# Properties predicted by machine learning for known or invented materials (not calculations)

ML-r²SCAN run on CuScGe (P-62m) finished: electrical resistivity at 300 K = 40.2 uOhm cm
ML-r²SCAN run on RhAgV11Ta2Mg4La2 (Amm2) finished: electrical resistivity at 300 K = 152 uOhm cm
ML-r²SCAN run on PdGa2 (Fm-3m) finished: electrical resistivity at 300 K = 11.2 uOhm cm
ML-r²SCAN run on CaNi3Se4 (P21/c) finished: electrical resistivity at 300 K = 84 uOhm cm
ML-r²SCAN run on Sn9Ni2Sr (P6/mmm) finished: electrical resistivity at 300 K = 43.3 uOhm cm
ML-PBEsol run on MoGaU3CsO11 (R-3m) finished: electrical resistivity at 300 K = 87 uOhm cm
ML-PBEsol+SOC run on Bi3La2 (Immm) finished: electrical resistivity at 300 K = 64 uOhm cm
ML-r²SCAN run on Sn4AuFe2 (Pcca) finished: electrical resistivity at 300 K = 55 uOhm cm
ML-PBEsol+SOC run on Ca2PtIrO2 (Pmmm) finished: electrical resistivity at 300 K = 8.7 uOhm cm
ML-r²SCAN run on Be9Ti3Mg6N11 (I-42m) finished: electrical resistivity at 300 K = 33.2 uOhm cm
ML-r²SCAN run on ordered In2.5Al0.5Cu (Pbam) finished: electrical resistivity at 300 K = 12.4 uOhm cm
ML-r²SCAN run on Rh2ErSi2 (I4/mmm) finished: electrical resistivity at 300 K = 18.2 uOhm cm
ML-r²SCAN run on SnAg6CdSr2Ba (P-6m2) finished: electrical resistivity at 300 K = 31.6 uOhm cm
ML-PBEsol run on Mn2Zr4HfGe2C4 (P41) finished: electrical resistivity at 300 K = 81 uOhm cm
ML-PBEsol run on Nd3Hf2Cu2GeIr (Immm) finished: electrical resistivity at 300 K = 112 uOhm cm
ML-r²SCAN run on CdY2Ge2 (P4/mbm) finished: electrical resistivity at 300 K = 40.3 uOhm cm
ML-r²SCAN run on In6Al5ZrHfN (C2/m) finished: electrical resistivity at 300 K = 25.0 uOhm cm
ML-r²SCAN run on Cu2Co2Lu (I4/mmm) finished: electrical resistivity at 300 K = 11.4 uOhm cm
ML-r²SCAN run on Y2In3As4Pt9 (P-3) finished: electrical resistivity at 300 K = 66 uOhm cm
ML-r²SCAN run on CuNi9Ta2 (P4/mmm) finished: electrical resistivity at 300 K = 23.9 uOhm cm
ML-PBEsol run on Co5Ge (Cmmm) finished: electrical resistivity at 300 K = 13.3 uOhm cm
ML-r²SCAN run on NaAg5In7 (Imm2) finished: electrical resistivity at 300 K = 19.9 uOhm cm
ML-r²SCAN run on Zr4As3Se (I4/mmm) finished: electrical resistivity at 300 K = 34.6 uOhm cm
ML-r²SCAN run on Th2SbN2 (I4/mmm) finished: electrical resistivity at 300 K = 34.7 uOhm cm
ML-r²SCAN run on CoSc2C (P63/mmc) finished: electrical resistivity at 300 K = 53 uOhm cm
ML-r²SCAN run on Ir2Al (Pnma) finished: electrical resistivity at 300 K = 35.9 uOhm cm
ML-r²SCAN run on SeMnB3 (P4/mbm) finished: electrical resistivity at 300 K = 32.5 uOhm cm
ML-r²SCAN run on MgCu3 (P63/mmc) finished: electrical resistivity at 300 K = 3.61 uOhm cm
ML-r²SCAN run on ZnV2Te4 (I41/amd) finished: electrical resistivity at 300 K = 133 uOhm cm
ML-PBEsol run on Y2Co3Ru (R-3m) finished: electrical resistivity at 300 K = 36.0 uOhm cm
ML-r²SCAN run on InLaSi (P213) finished: electrical resistivity at 300 K = 74 uOhm cm
ML-r²SCAN run on Mn2Ga5 (P4/mbm) finished: electrical resistivity at 300 K = 35.8 uOhm cm